Q: What does ML-r²SCAN give for Y₂Sn₇B₃ [P6/mmm]?
A: The shear modulus is 30 GPa.

Q: What does ML-r²SCAN give for CaIrCuGe₂ [I-4m2]?
A: The shear modulus is 39 GPa.

Task: estimate the ML-r²SCAN result for CrPd₄Ga₂Al [P4/mmm].
Answer: shear modulus 40 GPa

Task: estimate the ML-r2SCAN+rVV10 result for P7CoSb24S48 [P1].
Answer: shear modulus 13 GPa

Q: What does ML-r²SCAN give for Ba2Mg2Si2OsPt [C2/m]?
A: The shear modulus is 26 GPa.

Task: estimate the ML-r2SCAN+rVV10 result for Mn4HI6Br [Cm].
Answer: shear modulus 9 GPa

Q: What does ML-r2SCAN+rVV10 give for Ca₉Zn₆Bi₅As₂₀ [Cmmm]?
A: The shear modulus is 27 GPa.

Q: What does ML-r²SCAN give for Nb₄Tc₃Pd₈Pt₉ [Pmmm]?
A: The shear modulus is 108 GPa.

Task: estimate the ML-r2SCAN+U result for NiSc₂TiO₆ [R3].
Answer: shear modulus 85 GPa

Q: What does ML-r²SCAN give for CaCoO₃ [Cmcm]?
A: The shear modulus is 97 GPa.

Q: What does ML-r²SCAN give for Mg4Cr2TeAu2O16 [Pnma]?
A: The shear modulus is 42 GPa.

Task: estimate the ML-r²SCAN result for La₂I₃Br₂ [P2₁/m].
Answer: shear modulus 11 GPa

Q: What does ML-r²SCAN give for La₃Mn₂Os [P4/mmm]?
A: The shear modulus is 23 GPa.

Task: estimate the ML-HSE result for AgAl₅S₈ [P-42m].
Answer: shear modulus 23 GPa

Q: What does ML-r²SCAN give for SbAs₃Te₆ [Cm]?
A: The shear modulus is 14 GPa.

Task: estimate the ML-GGA-PBEsol result for PtSn₄ [Ccce].
Answer: shear modulus 34 GPa